- KRa3O2 (10-2) (No. 11): ML-r2SCAN WF 2.14 eV
- YCu6Al6 (No. 71): ML-r2SCAN free-carrier plasma frequency 5.13 eV